Properties predicted by machine learning for materials that may not exist (not first-principles results)

With ML-r²SCAN+rVV10, we obtain for the NiTe₂–single-layer HfSe₂ interface a work per unit area to rigidly separate the interface of 0.28 J m-2.
With ML-r²SCAN, we obtain for MnCo5Ge3 (P-31m) an E_f of -0.05 eV per atom.
With ML-r²SCAN+rVV10 with HSE06 band edges, we obtain for P63mc AlN(10-10) on Fm-3m MgS(100) a valence band lineup (film measured from the substrate) of -0.60 eV.
Calculations on cobalt incorporated on the magnesium sublattice (CoMg) in MgCdTeSe (R3m) (in the growth that favours it most) with ML-r²SCAN+rVV10 with HSE06 band edges (remark: further charges may be stable) yield an energy of defect formation with the Fermi level at the gap centre of 0.45 eV.
Calculations on amorphous Zn38B38Mg24 oxide with ML-r²SCAN+rVV10 (remark: a learned potential made the glass) yield a formation energy per atom (E_form) of -2.32 eV per atom.
Calculations on a (120)-oriented surface of Ag₂ZnGeS₄ (Pmn2₁) with an ML model of the study of adsorption in HSE06 (starting from r²SCAN+rVV10's structures) yield an adsorption energy E_ads of CO calculated with the HSE06 hybrid functional of -0.28 eV.
With ML-r²SCAN, we obtain for Ba₁₆Sr₈Zn₆Pd₃ (C2/m) a predicted energy gap of 0.00 eV.
With ML-GGA-PBEsol, we obtain for BaRaMg₂H₆ (Fm3̄m) a bulk resistivity at room temperature of 22.4 μΩ·cm.
With ML-r²SCAN, we obtain for ErHf₄BiAs₃I (R3) a shear modulus of 41.2 GPa.
Calculations on the (010) surface of Mg2SiO4 (Pbam) with ML-r²SCAN yield a surface formation energy of 1.33 J m-2.
With ML-r²SCAN, we obtain for Co3Au on amorphous ZrO2 (remark: a learned potential made the glass) an unrelaxed W_ad of 1.06 J m-2.
Calculations on Ni migration by the vacancy mechanism in Ni3TiO5 (P-1) (charge: 2, path: the easiest) with ML-HSE06 on a learned potential's paths yield an E_mig of 1.09 eV.
Calculations on a neutral oxygen-site vacancy (VO) in Ba₃B₁₉O₇ (C2) (O-rich) with ML-r²SCAN yield an energy of formation of 5.92 eV.
Calculations on In₁₇Ga₁₂ (I4̄3m) with ML-r²SCAN yield an E_f of 0.07 eV per atom.
Calculations on Bi2Se2S (P-3m1) with ML-r²SCAN yield a r2SCAN-calculated ε_inf of 13.8.
Calculations on an AuRh/Al₂O₃ gate stack, with 7 interfacial O atoms per nm² with ML-r²SCAN (remark: a learned potential made the glass; this method failed a lab check) yield an EWF of 6.45 eV.
Calculations on Nb solute in hcp Co at 800 K with ML-r²SCAN yield a Gibbs free energy of grain boundary segregation of -0.48 eV.
With ML-HSE06, we obtain for C on O's site in BaSnO3 (Pm-3m) (remark: further charges may be stable) an ε(0/+1) − E_v of 2.28 eV.
With ML-r²SCAN, we obtain for Cs₂MgBr₄ (Pnma) a r2SCAN-calculated ε_inf of 2.65.
Calculations on amorphous Sr59Ti32Si9 oxide with an ML model of a learned potential yield a mass per unit volume of 4.17 g cm⁻³.
Calculations on the (021) surface of Sr2Ta2S7 (C2/m) with ML-r²SCAN yield a surface formation energy of 0.28 J m-2.
Calculations on the interchange of one Ga atom and one Pt atom in Pt₂Ga₃ (P3̄m1) (charge: 0) with ML-r²SCAN yield a close anti-site pair energy of 1.74 eV.
With ML-r²SCAN+rVV10, we obtain for non-crystalline Te₅₆Sb₃₉P₅ (remark: a learned potential made the glass) a formation energy per atom (E_form) of 0.03 eV per atom.
Calculations on Sr₄ZnRe₂O₁₂ (I4̄2m) with ML-r²SCAN+U yield an E_f of -2.51 eV per atom.